These calculated values have been blurred a little, so none is exact

{"formula": "monoclinic HfO2", "case": "substitutional Zr on the Hf sublattice beside a Ca atom occupying a Hf site", "xc": "approximate HSE06", "remark": "the host may rearrange around Ca_Hf–Zr_Hf(0); the host may rearrange around Ca_Hf(0)", "neutral complex dissociation energy [eV]": 0.38}
{"formula": "4H-SiC", "case": "Al on the Si site paired with a Si vacancy [-2], unpaired electrons: 3", "xc": "approximate r2SCAN", "remark": "The lowest form has the vacancy as far from the guest as the definition allows, so they may repel, and be kept together only by the definition; If the spin changes on the way, to 1 unpaired electrons, the barrier in r2SCAN could be as low as 3.64 eV", "migration enthalpy (within the (0 0 1) plane) [eV]": 3.65}